Surrogate-model predictions for materials that may not exist.

ML-r²SCAN run on KAc2TaO6 (space group C2/m), at 300 K finished: isochoric volumetric heat capacity = 2.06 MJ/(m³ K)
ML-r²SCAN run on MgGeF6 (space group R-3) finished: sum of IR intensities = 2086 km/mol